Throughout this document, values are a machine-learned model's estimates of what the named functional would produce, not calculations or measurements. Some random noise has been added.

The binding energy (positive if they attract) (between neutral defects) that estimated DFT-HSE06 assigns to the complex formed by sulfur incorporated on the oxygen sublattice and platinum incorporated on the strontium sublattice in tetragonal strontium titanium oxide is 1.9 eV.
For Sb on W's site next to Si on W's site in 2H-WS2 (P63/mmc), estimated DFT-HSE06 gives the complex binding energy (isolated defects minus complex) for neutral defects as 0.41 eV.
Note on the (H_i–Sb_Si) defect complex in sinoite (disilicon dinitride oxide): association energy (energy released on pairing) for neutral defects with estimated DFT-HSE06 is about 1.8 eV.
With the estimated DFT-HSE06 functional, the binding energy E_b (isolated defects minus complex) for neutral pair from neutral constituents for a complex of Bi at the O position and Cl at the O position in fluorite CeO2 works out to 1.8 eV.
Q: What is the estimated DFT-HSE06 binding energy (positive if bound) for neutral defects for the complex formed by the La vacancy and a Si substitutional on Al (VLa–SiAl) in rhombohedral perovskite LaAlO3? A: 4.25 eV.
Here the pair binding energy (positive means attraction) for neutral pair from neutral constituents for C on Ga's site next to Sc on In's site in CuAu-I ordered InGaAs2 (P-4m2, an ordered alloy) is given by estimated DFT-HSE06 as 0.4 eV.
The binding energy (positive if they attract) (between neutral defects) obtained with estimated DFT-HSE06 for a pair made of arsenic substituting for oxygen and a titanium interstitial defect in sinoite (disilicon dinitride oxide) is 4.49 eV.
System: the gold-silicon pair (Au_i–Si_O) in monoclinic zirconia (P21/c); functional: estimated DFT-HSE06; E_bind (positive = bound) for neutral pair from neutral constituents: 1.30 eV.
If estimated DFT-HSE06 is used for Ca on the Mo sublattice next to the N adatom in single-layer MoS2, the resulting defect-pair binding energy (all species neutral, positive for attraction) is 0.2 eV.
The value we adopt for the estimated DFT-HSE06 binding energy of the complex (neutral defects, > 0 is attractive) of the Mn interstitial neighboring the W interstitial in alpha-aluminum oxide (R-3c) is about 0.25 eV.
For the complex binding energy (positive = bound) for neutral pair from neutral constituents for C on Be's site next to In on Be's site in wurtzite BeO (P63mc), the estimated DFT-HSE06 value is 0.3 eV.
The binding energy (positive if they attract) (between neutral defects) for a Co interstitial defect next to Si on the O site in alpha-alumina, according to estimated DFT-HSE06, is 5.8 eV.
Applied to a complex of the Au adatom and an adsorbed Fe atom at nearest-neighbour separation in single-layer MoTe2, estimated DFT-HSE06 gives the association energy (energy released on pairing, with all species neutral) as 1.6 eV.
Next is the chlorine–gold complex (Cl_C–Au_i) in 3C-carborundum (F-43m), where estimated DFT-HSE06 puts the binding energy (positive if they attract) (between neutral defects) at about 1.8 eV.
Using estimated DFT-HSE06, we find that the complex binding energy (neutral defects, positive = bound) for substitutional Se on the N site paired with substitutional Sb on the N site (SeN–SbN) in hexagonal BN is 0.69 eV.
Estimated DFT-HSE06 | lanthanum-site gallium next to lanthanum-site platinum in rhombohedral perovskite lanthanum aluminum oxide | E_b (neutral defects, energy cost of separating the pair) | 1.1 eV
For the Be–Hf complex (BeCa–HfCa) in cubic CaF$_{2}$, estimated DFT-HSE06 gives the pair binding energy for neutral pair from neutral constituents (energy cost of separating the pair) as 1.8 eV.
